Estimates for ideal, clean interfaces

[estimated r2SCAN+rVV10] HoS(100) (Fm-3m) grown on PrMg2(100) (Fd-3m): work per unit area to separate the interface into two free surfaces = 1.27 J/m2
[estimated r2SCAN+rVV10] Ti3InN(100) (Pm-3m) grown on CaSe(100) (Fm-3m) (remark: this method failed a lab check: work of separation): work per unit area to separate the interface into two free surfaces = 1.31 J/m2
[estimated r2SCAN+rVV10] AlF3(11−20) covered by Bi(0001) (remark: this method failed a lab check: a work of adhesion's change between two substrates): reversible work per unit area to separate the interface into two free surfaces = 0.21 J/m2
[estimated r2SCAN+rVV10] Cu2O(110) (Pn-3m) grown on InOF(101) (Fddd): work per unit area to separate the interface into two free surfaces = 0.87 J/m2
[estimated r2SCAN+rVV10] TaNi2(001) (I4/mmm) grown on Ti3SiC2(10-12) (P6_3/mmc): work per unit area to separate the interface into two free surfaces = 4.47 J/m2
[estimated r2SCAN+rVV10] PdCoO2(01-15) (R-3m) grown on GaSb(110) (F-43m) (remark: this method failed a lab check: work of separation): work per unit area to separate the interface into two free surfaces = 1.81 J/m2
[estimated r2SCAN+rVV10] Mo(110) (Im-3m) grown on Ge(111) (Fd-3m) (remark: this method failed a lab check: work of separation): work per unit area to separate the interface into two free surfaces = 3.12 J/m2
[estimated r2SCAN+rVV10] PtSi(011) (Pnma) grown on Cu(100) (Fm-3m): work per unit area to separate the interface into two free surfaces = 2.71 J/m2